Machine-learning estimates for materials that may not exist (not first-principles results):

AlLiSi2As4 [Pmn21]; ML-HSE; estimated band gap Eg: 1.18 eV
Ba7SiSn7S23 [Pnma]; ML-r²SCAN; estimated band gap Eg: 1.79 eV
Ni(001) on LaOBr(001) (matlockite structure); ML-r2SCAN+rVV10 (remark: this method failed a lab check); work of interfacial separation per unit area: 0.66 J/m2
NaRb3Cs2Cl3F3 [C2]; ML-r2SCAN+rVV10; valence-band hole effective mass: 7.1 m_0
K (110) on top of LaPO4 (010); ML-r2SCAN+rVV10 with HSE06 band edges; Ec − EF at the interface: 1.87 eV
alpha-ZnCl2; ML-r2SCAN and r2SCAN+rVV10; static εr: 5.12
amorphous Y77Zr23 oxide; ML-r2SCAN+rVV10 (remark: a learned potential made the glass); density: 5.20 g cm⁻³
FCrS2 [R3m], at 300 K; ML-r²SCAN; lattice thermal conductivity κ_pure of isotopically pure material: 17.9 W/mK
amorphous Ag-As (19 at.% As, balance Ag); ML-r2SCAN with HSE06's shift (remark: a learned potential made the glass; this method failed a lab check); estimated band gap energy by the Tauc method: 1.70 eV
Ba2H2C10O2F5 [Cm], F and C on each other's sites, charge: 0; ML-r²SCAN; formation energy of a pair of neighbouring anti-site defects: 3.49 eV
amorphous N58Si42 oxide; ML-r2SCAN+rVV10 (remark: a learned potential made the glass); elastic modulus: 48.7 GPa
antifluorite Rh2P, neutral P monovacancy (V_P), at the P-rich extreme; ML-r²SCAN; defect formation enthalpy ΔHf: 4.95 eV
Ti2LiRb3Se2S4 [C2/c]; ML-r2SCAN+rVV10; electron band mass: 2.08 m_0
Mg4Sn [Imma], neutral Sn vacancy, Sn-rich; ML-r²SCAN; defect formation enthalpy ΔHf: 1.15 eV
CaTe (2L); ML-r2SCAN+rVV10 (remark: this method failed a lab check); separation work: 0.282 J/m2
HoEr3S6 [P21/m], (001) surface, from the bulk band edges; ML-HSE (remark: 4f levels left out); ionization potential (IP): 5.55 eV